Learned estimates of DFT results for materials that may not exist (not calculations)

LuVO3 [Pnma], Lu and V on each other's sites, charge: 0 | ML-r2SCAN+U | defect formation energy E_form of a closely spaced antisite pair: 2.11 eV
YCu2Ga2 [I4/mmm], Cu_Ga–Ga_Cu double antisite, charge: 0 | ML-DFT-r2SCAN | defect formation energy E_form of a closely spaced antisite pair: 0.41 eV
YNbRu2 [P4/mmm], Ru_Nb–Nb_Ru double antisite, charge: 0 | ML-DFT-r2SCAN | defect formation energy E_form of a closely spaced antisite pair: 1.98 eV
ScFeGa2 [Cmcm], Fe_Ga–Ga_Fe double antisite, charge: 0 | ML-DFT-r2SCAN | defect formation energy E_form of a closely spaced antisite pair: 0.78 eV
Ta12Mn4GeC9 [P63/mmc], Ta and C on each other's sites, charge: 0 | ML-DFT-r2SCAN | defect formation energy E_form of a closely spaced antisite pair: 5.83 eV
manganese monosulfide [P4/mmm], S_Mn–Mn_S double antisite, charge: 0 | ML-DFT-r2SCAN | defect formation energy E_form of a closely spaced antisite pair: 5.13 eV
TcFrO4 [P21], Tc_Fr–Fr_Tc double antisite, charge: 0 | ML-DFT-r2SCAN | defect formation energy E_form of a closely spaced antisite pair: 6.06 eV
NbAg2 [Cmme], Ag and Nb on each other's sites, charge: 0 | ML-DFT-r2SCAN | defect formation energy E_form of a closely spaced antisite pair: 1.31 eV
Mg14AlSi [P-6m2], Mg_Al–Al_Mg double antisite, charge: 0 | ML-DFT-r2SCAN | defect formation energy E_form of a closely spaced antisite pair: 0.11 eV
scandium orthoniobate [C2/c], Nb_Sc–Sc_Nb double antisite, charge: 0 | ML-DFT-r2SCAN | defect formation energy E_form of a closely spaced antisite pair: 1.57 eV
NiZn3Si4 [P21/m], Ni_Zn–Zn_Ni double antisite, charge: 0 | ML-DFT-r2SCAN | defect formation energy E_form of a closely spaced antisite pair: 0.32 eV
barium iridium trioxide [Pnma], Ir_Ba–Ba_Ir double antisite, charge: 0 | ML-DFT-r2SCAN | defect formation energy E_form of a closely spaced antisite pair: 4.50 eV
PoSe3 [P2/m], Se and Po on each other's sites, charge: 0 | ML-r2SCAN+rVV10 | defect formation energy E_form of a closely spaced antisite pair: 0.19 eV
Mg3Si [Pm-3n], Mg_Si–Si_Mg double antisite, charge: 0 | ML-DFT-r2SCAN | defect formation energy E_form of a closely spaced antisite pair: 1.23 eV
Cu8Ga [I4/mmm], Cu_Ga–Ga_Cu double antisite, charge: 0 | ML-DFT-r2SCAN | defect formation energy E_form of a closely spaced antisite pair: 0.10 eV
Cd3BeS4 [I-42m], Be_Cd–Cd_Be double antisite, charge: 0 | ML-DFT-r2SCAN | defect formation energy E_form of a closely spaced antisite pair: 0.45 eV
Mn9Se2 [Pbam], Se_Mn–Mn_Se double antisite, charge: 0 | ML-DFT-r2SCAN | defect formation energy E_form of a closely spaced antisite pair: 1.70 eV
PdSb2 [P-3m1], Pd and Sb on each other's sites, charge: 0 | ML-r2SCAN+rVV10 | defect formation energy E_form of a closely spaced antisite pair: 2.09 eV
Zr5Pd4Ag [P4/mmm], Ag_Pd–Pd_Ag double antisite, charge: 0 | ML-DFT-r2SCAN | defect formation energy E_form of a closely spaced antisite pair: -0.06 eV
Zr3Te [P42/n], Te_Zr–Zr_Te double antisite, charge: 0 | ML-DFT-r2SCAN | defect formation energy E_form of a closely spaced antisite pair: 2.45 eV
CaIn2O4 [Imma], In and Ca on each other's sites, charge: 0 | ML-DFT-r2SCAN | defect formation energy E_form of a closely spaced antisite pair: 0.07 eV
HfIn3Fe6Ir2 [Pmmn], Ir_Hf–Hf_Ir double antisite, charge: 0 | ML-DFT-r2SCAN | defect formation energy E_form of a closely spaced antisite pair: 1.13 eV
ordered FeGe0.75Si0.25 [R3], Ge_Si–Si_Ge double antisite, charge: 0 | ML-DFT-r2SCAN | defect formation energy E_form of a closely spaced antisite pair: -0.09 eV
Cu3O2 [R-3m], O_Cu–Cu_O double antisite, charge: 0 | ML-DFT-r2SCAN | defect formation energy E_form of a closely spaced antisite pair: 3.41 eV